ML estimates for materials that may not exist (not calculations):

When CaLu12AlIrO21 (space group R-3) (at 300 K) is calculated with ML-DFT (r2SCAN), the monoisotopic lattice thermal conductivity is 4.9 W/m-K. We ran ML-hybrid DFT (HSE06) on the (100) surface of SrH2 (space group Pnma) (from the bulk band edges) and found that its valence band maximum below the vacuum level is 5.82 eV. We ran ML-r2SCAN+rVV10 on Ca(001) on Si-ended RuSi(111) (caesium chloride structure) (remark: this method failed a lab check) and found that its ideal work of separation is 2.29 J m-2. When a-SiBAlOx (Si:B:Al = 86:8:6) is calculated with ML-r2SCAN with HSE06's shift (remark: a learned potential made the glass; this method failed a lab check), the estimated Tauc bandgap Eg is 7.83 eV. We ran ML-DFT (r2SCAN) on LiFeAg2F6 (space group P-3c1) and found that its conduction-band effective mass is 23.1 m_e. We ran ML-DFT (r2SCAN) on Pr5As2O10Cl (space group P1) and found that its static εr is 17.2. When the (130) surface of Hf2ZrGaN (space group Cmcm) is calculated with an ML model of the study of adsorption in HSE06+D4 (starting from r2SCAN's structures), the H adsorption energy (HSE06+D4) is -1.46 eV. When iron substituting for antimony in TbPtSb (space group F-43m) is calculated with ML-hybrid DFT (HSE06) (remark: further charges may be stable; 4f levels left out), the acceptor ionization energy (-/0) is 0.02 eV.